Estimated by a model fitted to DFT

We ran ML-estimated r2SCAN+rVV10 on Er(0001) [P6₃/mmc] on a TaRu(101) [P4/mmm] substrate and found that its W_sep is 3.59 J/m2.

We ran ML-estimated r2SCAN+rVV10 on P63/mmc Ti3Al(0001) on Fm-3m Ar(111) (remark: this method failed a lab check: work of separation) and found that its W_sep is 0.12 J/m2.

We ran ML-estimated r2SCAN+rVV10 on Pd₂B(010) [Pnnm] on a Si(100) [Fd3̄m] substrate (remark: this method failed a lab check: work of separation) and found that its W_sep is 2.66 J/m2.

When Pm-3n Nb3Au(100) on P-6m2 MoP(10-11) is calculated with ML-estimated r2SCAN+rVV10, the W_sep is 3.81 J/m2.

We ran ML-estimated r2SCAN+rVV10 on Zr₂InN(101̄0) [P6₃/mmc] on a Th(111) [Fm3̄m] substrate and found that its W_sep is 1.71 J/m2.

When CaZn₂P₂(0001) [P3̄m1] on an AlP(111)A [F4̄3m] substrate is calculated with ML-estimated r2SCAN+rVV10, the W_sep is 1.41 J/m2.

When Ta(110) [Im3̄m] on a CaSnO₃(010) [Pnma] substrate is calculated with ML-estimated r2SCAN+rVV10 (remark: this method failed a lab check: work of separation), the W_sep is 3.99 J/m2.

When P6/mmm VB2(10-11) on P-4m2 AlInAs2(112) [zincblende (110)] is calculated with ML-estimated r2SCAN+rVV10 (remark: this method failed a lab check: work of separation), the W_sep is 1.39 J/m2.

When Li(110) [Im3̄m] on a SrGa₄(101) [I4/mmm] substrate is calculated with ML-estimated r2SCAN+rVV10, the W_sep is 1.89 J/m2.

We ran ML-estimated r2SCAN+rVV10 on the Li(110)/CaTiO₃(100) interface (remark: this method failed a lab check: a work of adhesion's change between two substrates) and found that its W_sep is 1.37 J/m2.

We ran ML-estimated r2SCAN+rVV10 on AcH₂(110) [Fm3̄m] on a CdTe(110) [F4̄3m] substrate (remark: this method failed a lab check: work of separation) and found that its W_sep is 1.01 J/m2.

When Zr₃O(101̄1) [R3̄c] on a MoC(101̄0) [P6̄m2] substrate is calculated with ML-estimated r2SCAN+rVV10, the W_sep is 4.46 J/m2.